Properties predicted by machine learning for materials that may not exist (not first-principles results)

## 95HfO2·5MgO glass
ML-r2SCAN with HSE06's shift results
remark: a learned potential made the glass; this method failed a lab check
predicted Tauc gap: 5.48 eV

## BiFeO3 in No. 12, Vac_{O}, at the chemical potential limit most favorable to the defect
ML-r2SCAN with HSE06 band edges results
remark: further charges may be stable
formation energy with Fermi level in mid gap: 0.54 eV

## GdGaO3 in Pnma, (001) surface
ML-DFT (r2SCAN) results
ionization energy: 6.20 eV

## 35In2O3·54SnO2·10.9Ga2O3 glass
ML-r2SCAN+rVV10 results
remark: a learned potential made the glass
Young's modulus: 117 GPa

## Rb2ScNpTe4 in No. 10
ML-r2SCAN+rVV10 results
mean electron effective mass: 0.66 m_e

## interface between Fe3Au and a-Al2O3
ML-DFT (r2SCAN) results
remark: a learned potential made the glass; this method failed a lab check
effective work function: 4.58 eV

## CaY2O4 in No. 14, neutral Vac_{O}, at the O-rich extreme
ML-DFT (r2SCAN) results
formation energy: 6.92 eV

## C16H17ClO5 in P-1
ML-r2SCAN+rVV10 results
mean electron effective mass: 9.4 m_e

## Bi2SSe2 in No. 71
ML-DFT (r2SCAN) results
electronic permittivity by r2SCAN: 18.3

## ordered AlAs0.5P0.5 (112) surface in No. 115
an ML model of the study of adsorption in HSE06 (starting from r2SCAN+rVV10's structures) results
adsorption energy of O by HSE06: 0.48 eV

## I-4 ZnAl2Te4(100) on F-43m GaAs(110), fit 3
ML-r2SCAN+rVV10 results
remark: this method failed a lab check
work of separation: 0.24 J/m²

## Hf8Sc7Ti2N19 in No. 166
ML-DFT (r2SCAN) results
phonon-limited resistivity at 300 K: 30.2 μΩ cm

## monolayer HfS2 on Rh(110)
ML-r2SCAN+rVV10 with HSE06 band edges results
remark: this method failed a lab check
electron barrier: 0.57 eV

## CsNaSe2O7 in No. 2
ML-DD-r2SCANH with spin-orbit coupling results
predicted band gap: 8.24 eV

## Sc5Be3In6Ga9Cu in P4/mmm
ML-DFT (r2SCAN) results
shear modulus: 38.4 GPa

## MnV(P2O7)2 in No. 1, neutral Va_{O}, at the O-rich extreme
ML-DFT (r2SCAN) results
formation energy: 1.76 eV